Estimates for ideal, clean interfaces

ML-estimated r²SCAN+rVV10 gives CuAu(101) on HfO2(−111) (baddeleyite structure) (remark: this method failed a lab check: a work of adhesion's change between two substrates) a work of separation (WoS) of 0.86 J/m².
ML-estimated r²SCAN+rVV10 gives I41md TaAs(103) on R-3m Ba2PCl(10-14) (remark: this method failed a lab check: work of separation) a work of interfacial separation of 0.83 J/m².
ML-estimated r²SCAN+rVV10 gives P4/nmm PrOI(001) on P-3m1 La2O2S(01-11) a work of interfacial separation of 0.23 J/m².
ML-estimated r²SCAN+rVV10 gives Cmcm TaB(010) on I-42d AgGaTe2(101) (remark: this method failed a lab check: work of separation) a work of interfacial separation of 2.73 J/m².
ML-estimated r²SCAN+rVV10 gives P63/mmc BaAgP(11-20) on R-3m RbLaS2(0001) a work of interfacial separation of 0.51 J/m².
ML-estimated r²SCAN+rVV10 gives Fm-3m PbS(100) on P63mc InN(11-20) a work of interfacial separation of 1.75 J/m².
ML-estimated r²SCAN+rVV10 gives orthorhombic TaIrTe4 (001)/orthorhombic Ag3AsS4 (010) (remark: this method failed a lab check: work of separation) a work of interfacial separation of 0.4 J/m².
ML-estimated r²SCAN+rVV10 gives cubic Cu (100)/hexagonal Os (10-11) a work of interfacial separation of 4.42 J/m².
ML-estimated r²SCAN+rVV10 gives TiSi2 (001) (Fddd)/cubic Au (100) a work of interfacial separation of 2.86 J/m².
ML-estimated r²SCAN+rVV10 gives Pm-3m TiRu(110) on F-43m ScPtSb(110) (remark: this method failed a lab check: work of separation) a work of interfacial separation of 3.81 J/m².
ML-estimated r²SCAN+rVV10 predicts that P63/mmc AuSn(10-11) on R-3c TeO3(12-32) (remark: this method failed a lab check: work of separation) has a work of interfacial separation of 2.41 J/m².
ML-estimated r²SCAN+rVV10 predicts that hexagonal Sm (0001)/trigonal BaMg2As2 (0001) (remark: this method failed a lab check: work of separation) has a work of interfacial separation of 1.3 J/m².
ML-estimated r²SCAN+rVV10 predicts that cubic Al (110)/hexagonal Ti (10-10) has a work of interfacial separation of 3.53 J/m².
ML-estimated r²SCAN+rVV10 gives cubic GaP (111)B/cubic LiI (111) a work of interfacial separation of 0.59 J/m².
ML-estimated r²SCAN+rVV10 gives cubic SrTl (111)/hexagonal Ti2GaN (0001) a work of interfacial separation of 2.58 J/m².
ML-estimated r²SCAN+rVV10 gives cubic Rh (110)/cubic PtIn2 (111) a work of interfacial separation of 3.42 J/m².
ML-estimated r²SCAN+rVV10 predicts that Fm-3m Ir(111) on P-6m2 LiPd(10-10) has a work of interfacial separation of 3.77 J/m².
ML-estimated r²SCAN+rVV10 gives W (110) deposited on HfSi2 (101) (remark: this method has passed no lab check, and failed one on pairs that react) a work of separation (WoS) of 3.95 J/m².
ML-estimated r²SCAN+rVV10 predicts that hexagonal Os (0001)/tetragonal LaOF (101) (remark: this method failed a lab check: work of separation) has a work of interfacial separation of 1.19 J/m².
ML-estimated r²SCAN+rVV10 predicts that C2/m NbSb2(001) on P63/mmc Li3P(10-10) (remark: this method failed a lab check: work of separation) has a work of interfacial separation of 1.09 J/m².
ML-estimated r²SCAN+rVV10 predicts that orthorhombic RuGa2 (010)/monoclinic MgV2O6 (001) has a work of interfacial separation of 0.73 J/m².
ML-estimated r²SCAN+rVV10 predicts that tetragonal MoO2 (001)/cubic V3Sn (100) has a work of interfacial separation of 3.49 J/m².
ML-estimated r²SCAN+rVV10 predicts that tetragonal NbTe4 (100)/orthorhombic CaBr2 (010) (remark: this method failed a lab check: work of separation) has a work of interfacial separation of 0.2 J/m².
ML-estimated r²SCAN+rVV10 gives tetragonal Zr2Ni (101)/cubic ZrN (100) a work of interfacial separation of 2.87 J/m².